Task: estimate the ML-r2SCAN+rVV10 result for Ag2ZnI4 (P-42m).
Answer: shear modulus 6.6 GPa

Task: estimate the ML-DFT (r2SCAN) result for orthorhombic Ca2 Ga2 Se5 (Pna21, #33).
Answer: shear modulus 19.5 GPa

Task: estimate the ML-DFT (r2SCAN) result for rhombohedral Cd1 S1 Se1 Zn1 (R3m, #160).
Answer: shear modulus 22.6 GPa

Q: What does ML-DFT (r2SCAN) give for orthorhombic La1 Ru4 Ti3 (Pmmm, #47)?
A: The shear modulus is 72 GPa.